Machine-learning estimates for known or invented materials (not calculations):

Rh₃Te₂ deposited on Si (001), with interfacial Zr / ML-r2SCAN with HSE06 band edges (remark: this method failed a lab check) / electron barrier: 0.5 eV
PuZr (space group Cmcm), (100) surface / ML-r²SCAN / work function: 2.9 eV
calcium metagermanate (space group P1̄, #2), lithium atom occupying a calcium lattice site (Li_Ca) / ML-r2SCAN with HSE06 band edges (remark: further charges may be stable) / transition level above valence band (0/-1): 1.7 eV
La₇P₅OsO₂₆ (space group R3̄, #148) / ML-r²SCAN / hole mass: 21 m_e
amorphous SiO₂/HfO₂ stack with an oxide layer whose cations are 75% barium and 25% molybdenum / ML-r²SCAN (remark: a learned potential made the glass; this method failed a lab check; the HfO2 is largely crystalline) / threshold shift: -1.15 V
a-Ti₀.₁₇Te₀.₂₆Se₀.₅₇ / ML-r2SCAN+rVV10 (remark: a learned potential made the glass) / formation energy: -0.4 eV/atom
Ba₄FeTaO₈ (space group Cmmm, #65), (110) surface, from the bulk band edges / ML-r2SCAN+U / ionization potential: 3.2 eV
Cu₃VS₄ (space group P4̄3m, #215), vanadium vacancy defect (Va_V) / ML-r2SCAN with HSE06 band edges (remark: further charges may be stable) / transition level above valence band (+1/0): 0.4 eV
Ba₃ZnPtO₆ (space group R3̄c, #167), nitrogen atom occupying an oxygen lattice site (N_O) / ML-r2SCAN with HSE06 band edges (remark: further charges may be stable) / transition level above valence band (+1/0): 0.9 eV
BaAu₂GeS₄ (space group I222, #23) / ML-HSE / estimated band gap: 1.6 eV
Nb₃Si₂O₁₀ (space group P4₂/mnm, #136) / ML-r²SCAN / bulk modulus: 248 GPa
HoInBP7 (space group P-1) / ML-r²SCAN / shear modulus: 39 GPa
Ni(Si) alloy at 800 K / ML-r²SCAN / free energy of segregation to grain boundaries: -0.4 eV
LaBi2S4Cl (space group P4/mmm), N on S's site / ML-r2SCAN with HSE06 band edges (remark: further charges may be stable) / transition level above valence band (0/-1): 0.5 eV
NbB deposited on Ga₂AsP (110) / ML-r2SCAN with HSE06 band edges (remark: this method failed a lab check) / electron barrier: 1.0 eV
amorphous Zr69Hf16La12Si3 oxide / ML-r2SCAN+rVV10 (remark: a learned potential made the glass) / formation energy: -3.7 eV/atom
Sc₃Mg₂ (space group P4/mmm, #123) / ML-r²SCAN / plasma frequency: 2.7 eV
Ba₂InGaO₅ (space group Imma, #74), vanadium atom occupying a gallium lattice site, in the growth that favours it most / ML-r2SCAN with HSE06 band edges (remark: further charges may be stable) / formation energy with Fermi level in mid gap: -0.2 eV
Si₂O₃Cl₂ (space group I4̄2d, #122) / ML-r2SCAN+rVV10 / mean electron mass: 0.5 electron masses
SiGe (Ge content 21.875%)/HgMgS (Hg content 12.5%) interface, (110) orientation, at the in-plane lattice constant of GaAs₀.₃₇₅P₀.₆₂₅ / ML-HSE06 + spin-orbit coupling (remark: this method failed a lab check) / hole barrier from the first layer into the second: 2.0 eV
SrMgSi (space group F-43m), (331) surface / ML-r2SCAN+rVV10 / surface energy: 0.8 J/m²
Co (0001) on orthorhombic perovskite-type LaGaO₃ (120) / ML-r2SCAN+rVV10 with HSE06 band edges / electron barrier: 2.4 eV
MgIr₂ deposited on 3C-SiC (110) / ML-r2SCAN with HSE06 band edges (remark: this method failed a lab check) / electron barrier: 0.6 eV
InPaGe₂O₈ (space group I4̄m2, #119), niobium atom occupying an indium lattice site (Nb_In) / ML-r2SCAN with HSE06 band edges (remark: further charges may be stable) / transition level above valence band (0/-1): 4.5 eV